crystal	method	remark	threshold shift [V]
amorphous SiO2/HfO2 with a mixed-oxide dipole layer (75% Sn, 25% P)	ML-r2SCAN meta-GGA	a learned potential made the glass; this method failed a lab check; the HfO2 is largely crystalline	-0.159
amorphous SiO2/HfO2 with an oxide layer of 50% Mg and 50% Zr	ML-r2SCAN meta-GGA	a learned potential made the glass; this method failed a lab check; the HfO2 is largely crystalline	-0.186
amorphous SiO2/HfO2 with an oxide layer of 50% Ac and 50% Sn	ML-r2SCAN meta-GGA	a learned potential made the glass; this method failed a lab check; the HfO2 is largely crystalline	-0.401
amorphous SiO2/HfO2 with a mixed-oxide dipole layer (75% Y, 25% Ag)	ML-r2SCAN meta-GGA	a learned potential made the glass; this method failed a lab check; the HfO2 is largely crystalline	-0.705